Output of a DFT surrogate for materials that may not exist (not first-principles results)

ML-HSE06 with spin-orbit coupling predicts that CsTh2Cd9Sb2P7 (space group P-3m1) has an estimated band gap of 0.4 eV.

ML-HSE06 predicts that trigonal SrRhIO6 (space group P312) has an estimated band gap of 3.5 eV.

an ML model of an optimally tuned hybrid gives monoclinic Ag3As4P2 (space group C2/c) an estimated band gap of 0.9 eV.

ML-HSE06 gives Y2NiSnO6 (space group C2) an estimated band gap of 4.2 eV.

ML-HSE06 gives tetragonal Rb2MgO2 (space group P4_2/nmc) an estimated band gap of 3.7 eV.

ML-HSE06 gives orthorhombic BaAc2NiO5 (space group Ibam) an estimated band gap of 3.5 eV.

ML-HSE06 predicts that tetragonal ordered BeHg0.5Cd0.5Te2 (space group P-42m) has an estimated band gap of 1.8 eV.

ML-G0W0 with spin-orbit coupling gives triclinic GeSbPSeO (space group P1) an estimated band gap of 1.5 eV.

ML-HSE06 predicts that tetragonal ordered Cs1.5K0.5Te (space group P-4m2) has an estimated band gap of 2.6 eV.

ML-HSE06 predicts that orthorhombic BiCuS2 (space group Immm) has an estimated band gap of 0.8 eV.

ML-HSE06 gives triclinic Na2ZnB2TeS6 (space group P1) an estimated band gap of 2.7 eV.

ML-HSEsol gives monoclinic ordered AgGaTe0.5Se1.5 (space group C2) an estimated band gap of 1.4 eV.

ML-HSE06 predicts that monoclinic CaLi2PtO4 (space group C2/m) has an estimated band gap of 3.5 eV.

ML-HSE06 gives orthorhombic PuBi2OsO7 (space group Amm2) an estimated band gap of 1.1 eV.

ML-HSE06 gives orthorhombic Fr3RbF4 (space group Cmmm) an estimated band gap of 6.2 eV.

ML-HSEsol predicts that triclinic ordered Ba1.5Sr0.5MgUO6 (space group P-1) has an estimated band gap of 3.8 eV.

an ML model of an optimally tuned hybrid with spin-orbit coupling predicts that AgLuLa8Si6O26 (space group P3) has an estimated band gap of 6.3 eV.

ML-HSE06 predicts that monoclinic Y2GeB2O8 (space group P2_1/c) has an estimated band gap of 6.6 eV.

ML-HSE06 gives orthorhombic CdNiSb4 (space group P2_12_12_1) an estimated band gap of 0.2 eV.

ML-HSE06 gives Na3Ni2Rh7O14 (space group R-3m) an estimated band gap of 2.9 eV.

ML-HSE06 predicts that Ca4P6N12O (space group I-43m) has an estimated band gap of 5.6 eV.

ML-DD-RSH-CAM with spin-orbit coupling gives cubic LiCdP (space group F-43m) an estimated band gap of 1.5 eV.

ML-HSE06 predicts that monoclinic Fe2ZrO5 (space group C2/c) has an estimated band gap of 3.6 eV.

ML-HSE06 gives trigonal LiSrCoN2 (space group P3m1) an estimated band gap of 1.7 eV.